# Values estimated by a neural network for known or invented materials

[ML-r2SCAN+rVV10] TiBr2 homobilayer (remark: this method failed a lab check): work of adhesion = 0.201 J m⁻²
[ML-r2SCAN+rVV10 with HSE06 band edges] Cu2HgSiS4(010)/hexagonal MoTe2(0001): ΔE_v (film relative to the substrate) = -0.64 eV